# Learned estimates of DFT results for known or invented materials (not calculations)

Calculations on Co1 F1 O4 Te1 in P-1 with ML-r2SCAN+U and HSE06 yield a wavenumber of the most intense infrared band of 715 1/cm. With ML-r2SCAN+U and HSE06, we obtain for LiZnIr2I2O12 in P-1 a wavenumber of the most intense infrared band of 578 1/cm. Calculations on Ca(OH)Br in P-1 with ML-r2SCAN+rVV10 and r2SCAN yield a wavenumber of the most intense infrared band of 639 1/cm. Calculations on Ge2 O7 Sc2 in P1 with ML-r2SCAN and HSE06 yield a wavenumber of the most intense infrared band of 671 1/cm. Calculations on Ca4 O11 Zr4 in P1 with ML-r2SCAN yield a wavenumber of the most intense infrared band of 321 1/cm. With ML-r2SCAN+U and HSE06, we obtain for Ge1 H6 Mo1 in R-3 a wavenumber of the most intense infrared band of 1543 1/cm. With ML-r2SCAN, we obtain for BaTa2O6 in C2/m a wavenumber of the most intense infrared band of 483 1/cm. Calculations on Cs1 S2 Sm1 in R-3m with ML-r2SCAN yield a wavenumber of the most intense infrared band of 167 1/cm.